Estimates, from a fitted model

Columns: ML-estimated lattice thermal conductivity [W m⁻¹ K⁻¹]; ML-estimated melting point [kelvins]; ML-estimated Debye temperature [K]; ML-estimated average atomic volume [Å³]
K$_2$GeSb$_2$Te$_5$ = 0.37 798 150 35
CrAs0.48Sb0.52 = 7.2 1384 350 17.6
Cu$_3$SnAs$_7$ = 3.0 846 270 21
CuHfTe2 = 1.6 1431 180 25
Cs$_2$SrS$_2$ = 1.1 1256 170 37
TeGe$_2$O = 1.8 803 190 23
NiPdSn6 = 1.4 798 230 22
Ta$_{0.81}$Co$_{0.5}$Rh$_{0.5}$Sb [No. 216] = 2.6 1554 290 18.4
GeBi$_3$AlTe$_7$ = 0.48 848 160 31
BeCuP = 6.1 1415 480 12.3
SrZn2Bi2 = 1.8 1056 180 29
MnSb$_6$Pd = 1.5 813 210 25
MoFeP$_2$ = 21 1766 570 13.0
Ta$_{0.7938}$CoSbMo$_{0.0162}$ = 2.9 1613 320 17.8
RuGe$_{0.32}$Ga$_2$Te$_{0.68}$ = 2.2 1255 300 18.6
Ba$_3$H$_2$Sn = 1.3 1123 190 31